These calculated values have been blurred a little, so none is exact

According to approximate hybrid DFT (HSE06), Be on Si's site next to Sc on Si's site in 4H-SiC (P63mc) (remark: Be_Si–Sc_Si can rearrange into a lower defect) has a (0/-) defect level above the top of the valence band of 0.58 eV.